Approximate values: calculated results with some random noise added.

The approximate r2SCAN functional places the vacancy formation energy for vacancy-mediated W diffusion on the Au sublattice in fcc gold (Fm-3m, #225) at 0.33 eV.
Turning to Al migration by the vacancy mechanism in Ag (Fm-3m, fcc, on Ag's site, paired with a vacancy of Ag), the approximate r2SCAN vacancy formation energy amounts to about 1.06 eV.
In approximate r2SCAN, the vacancy formation energy associated with vacancy-mediated Sn diffusion on the Ni sublattice in fcc nickel (Fm-3m, #225) is about 1.58 eV.
Approximate r2SCAN predicts the vacancy formation energy for Cr migration by the vacancy mechanism in Cu (Fm-3m, fcc, on Cu's site, paired with a vacancy of Cu) to be 0.9 eV.
According to approximate r2SCAN, the vacancy formation energy for vacancy-mediated Re diffusion on the Cu sublattice in fcc copper (Fm-3m, #225) (remark: The lowest form has the vacancy as far from the guest as the definition allows, so they may repel, and be kept together only by the definition) equals 1.1 eV.
With the approximate r2SCAN functional, the vacancy formation energy for vacancy-mediated Mn diffusion on the Au sublattice in fcc gold (Fm-3m, #225) works out to 0.5 eV.
According to approximate r2SCAN, the vacancy formation energy for vacancy-mediated Ru diffusion on the Ni sublattice in fcc nickel (Fm-3m, #225) equals about 1.48 eV.
Based on approximate r2SCAN, the vacancy formation energy for Ta migration by the vacancy mechanism in Cu (Fm-3m, fcc, on Cu's site, paired with a vacancy of Cu) is estimated at 1.01 eV.
Note that the approximate r2SCAN vacancy formation energy for vacancy-mediated Zr diffusion on the Al sublattice in fcc aluminum (Fm-3m, #225) is 0.8 eV.
